Predictions of a model fitted to DFT for real and hypothetical materials (not first-principles results)

crystal; functional; interfacial energy per unit area (γ_int) [J/m²]
Si(100)/ErH2 interface, with interfacial Cl; ML-r2SCAN; 0.09